Surrogate-model predictions for known or invented materials (not first-principles results).

| Compound | Symmetry | Case | Method | Remark | Result |
|---|---|---|---|---|---|
| Cu2GeTe2S | Imm2 | - | ML-r2SCAN meta-GGA | - | bulk elastic modulus 61 GPa |
| interface of Cd$_{0.75}$Zn$_{0.25}$Se with Zn$_{0.4375}$Cd$_{0.125}$Mg$_{0.4375}$Se, strained to ZnTe (001) | - | - | ML-HSE06 + SOC | this method failed a lab check | band offset CBM(second layer) − CBM(first layer) 0.65 eV |
| ML SnS contacted by Sc(0001) | - | - | ML-r²SCAN+rVV10 with HSE06 band edges | this method failed a lab check | barrier height Φ$_{Bn}$ 0.95 eV |
| Sr3VSb3 | P21/c | (111) surface, from the bulk band edges | ML-HSE06 hybrid DFT | - | ionization energy 3.42 eV |